Li₂NbSbO₆ (R3̄m)
functional: ML-r2SCAN+U
hole mass: 2.9 mₑ

Ca₅NiO₆(110) surface (Ima2), from the bulk band edges
functional: ML-r2SCAN+U
ionization energy: 4.0 eV

CaNiPtO4 (Imma)
functional: ML-r2SCANh
optical dielectric constant: 4.6

ZnSO₄·H₂O(110) surface (C2/c)
functional: ML-r2SCAN
surface energy per unit area: 0.4 J m⁻²